Machine-learning estimates.

[ML-hybrid DFT (HSE06)] Na3VF6 (space group R-3m): optical permittivity ε_opt = 1.95
[ML-r2SCAN+rVV10 with HSE06 band edges] single-layer PtTe2/Ti2CCl2 interface (remark: this method failed a lab check): φBn = 0.76 eV
[ML-r2SCAN+rVV10] Zn(0001) on C-ended WC(0001) (tungsten carbide structure) (remark: this method failed a lab check): interfacial work of separation = 2.67 J/m2
[ML-r2SCAN+rVV10] YPTeSe3 (space group Cm): G-modulus = 11.0 GPa
[ML-DFT (r2SCAN)] (301) Ta2ZrZn2 surface (space group P4/mbm): vacuum work function = 4.05 eV
[an ML model of a learned potential] amorphous SiLaAlON (19.2 at.% Si, 16 at.% La, 4.8 at.% Al, 40.1 at.% O and 19.8 at.% N): volumetric mass density = 4.51 g cm⁻³
[ML-DFT (r2SCAN)] Cu2SiTe3 (space group Cc): average lattice thermal conductivity κL at room temperature without isotope scattering (Boltzmann transport equation, r2SCAN) = 6.7 W/m-K
[ML-r2SCAN+rVV10 with HSE06 band edges] cubic NaBr(110) deposited on hexagonal GaN(10-10): valence-band offset (film minus the substrate) = -1.43 eV
[ML-DFT (r2SCAN)] Be in Ir at 650 K: free energy of grain boundary segregation = -0.67 eV
[ML-r2SCAN+rVV10] cubic ScS(100)/cubic LaSe(100) interface (remark: this method failed a lab check): interfacial work of separation = 0.83 J/m2
[ML-DFT (r2SCAN)] (212) Cs3Zn(NO3)I4 surface (space group Pnma): ionization energy = 5.60 eV
[ML-DFT (r2SCAN)] Na2Ti2O5 (space group Ima2): predicted band gap Eg = 2.87 eV
[ML-DFT (r2SCAN)] amorphous Co50B31Hf15Ni4 (remark: a learned potential made the glass): volumetric mass density = 9.83 g cm⁻³
[ML-hybrid DFT (HSE06)] CaBi2H6IBr (space group C2/m): predicted band gap Eg = 2.61 eV
[ML-DFT (r2SCAN)] (Po,Sr)Ox-inserted amorphous SiO2/HfO2 (inserted cations: 50% Po, 50% Sr) (remark: a learned potential made the glass; this method failed a lab check; the HfO2 is largely crystalline): ΔVth = -1.093 V
[an ML model of the study of adsorption in HSE06 (starting from r2SCAN+rVV10's structures)] (110) AgGaTe2 surface (space group I-42d): HSE06-calculated hydrogen adsorption energy ΔE_H = 0.81 eV
[ML-r2SCAN with HSE06's shift] amorphous Al70La30 oxynitride with 20% N (remark: a learned potential made the glass; this method failed a lab check): predicted band gap energy by the Tauc method = 4.54 eV
[ML-DFT (r2SCAN)] Sr2BaTi3Si3 (space group C2/m): formation energy from the elements = -0.43 eV atom⁻¹
[ML-r2SCANh] MnMoO4 (space group Pna21) (remark: without LO-TO splitting): maximum zone-center phonon frequency (no LO-TO splitting) = 903 cm^-1
[ML-r2SCAN with HSE06 band edges] La6SeO12 (space group R-3), Se_La, in the growth environment that most promotes this defect (remark: further charges may be stable): formation energy for EF in the middle of the band gap = 1.58 eV
[ML-r2SCAN+rVV10 with HSE06 band edges] monolayer ZrNCl on Pb(110) (remark: this method failed a lab check): φBn = 0.13 eV
[ML-DFT (r2SCAN)] Ag2AuAlSe2S2 (space group C2), (20-1) surface: surface formation energy = 0.30 J/m2
[ML-hybrid DFT (HSE06)] Co3Ni2CuTe2 (space group P3m1): predicted band gap Eg = 0.00 eV
[ML-DFT (r2SCAN)] Dy7AlNiS6 (space group Cmcm): electrical resistivity at 300 K = 53 μΩ cm